According to ML-r²SCAN+rVV10 with HSE06 band edges, Au (100) [Fm-3m] on SrO (100) [Fm-3m] (remark: this method failed a lab check) has a ΦBn of 3.01 eV. According to ML-r²SCAN+rVV10 with HSE06 band edges, ZrB12 (100) [Fm-3m] on Ba2SnO4 (001) [I4/mmm] (remark: this method failed a lab check) has a ΦBn of 0.35 eV. According to ML-r²SCAN+rVV10 with HSE06 band edges, Ru5Si3 (010) [Pbam] on ZnSe (110) [F-43m] (remark: this method failed a lab check) has a ΦBn of 0.76 eV. At the ML-r²SCAN+rVV10 with HSE06 band edges level, YSi (010) [Cmcm] on YTaO4 (001) [P2/c] (remark: this method failed a lab check) shows a ΦBn of 0.71 eV. According to ML-r²SCAN+rVV10 with HSE06 band edges, Ni3Ge (100) [Pm-3m] on ZnO (11-20) [P63mc] (remark: this method failed a lab check) has a ΦBn of 0.18 eV. According to ML-r²SCAN+rVV10 with HSE06 band edges, TiAl3 (001) [I4/mmm] on Cu2CdGeSe4 (001) [I-42m] (remark: this method failed a lab check) has a ΦBn of 0.22 eV. According to ML-r²SCAN+rVV10 with HSE06 band edges, ZrW2 (100) [Fd-3m] on Ba2ZnBi2 (110) [Ibam] (remark: this method failed a lab check) has a ΦBn of 0.09 eV. At the ML-r²SCAN+rVV10 with HSE06 band edges level, Pd3S (001) [Cmcm] on NaF (100) [Fm-3m] (remark: this method failed a lab check) shows a ΦBn of 3.81 eV.